# Machine-learning estimates (not calculations)

The Mg–Ni antisite pair in Li29Mg6Ni4 in No. 139 (charge: 0) was studied in ML-r²SCAN, where its E_f (close antisite pair) equals 0.30 eV.